scandium(III) nitride (Fm-3m), Li interstitial defect (Li_i) by ML-r2SCAN with HSE06 band edges (remark: further charges may be stable) -> (0/+1) donor level below the conduction band 0.0 eV
chromium dinitride (P6_3/mmc), N vacancy defect (VN) by ML-r2SCAN with HSE06 band edges (remark: further charges may be stable) -> (0/+1) donor level below the conduction band 1.0 eV
ordered Ge0.1875Si0.8125 (P1), Sb atom occupying a Ge lattice site (SbGe) by ML-HSE06 hybrid DFT (remark: further charges may be stable) -> (0/+1) donor level below the conduction band 0.0 eV
ZrGe2O6 (C2/c), vanadium atom occupying a Zr lattice site by ML-DD-RSH-CAM (remark: further charges may be stable) -> (0/+1) donor level below the conduction band 4.3 eV